Mg13In3 (space group Amm2), Mg and In on each other's sites, charge: 0 / ML-DFT-r2SCAN / total energy change on exchanging the positions of two nearby atoms 0.13 eV
Sc4Ge3O12 (space group I-43d), Sc and Ge on each other's sites, charge: 0 / ML-DFT-r2SCAN / total energy change on exchanging the positions of two nearby atoms 2.70 eV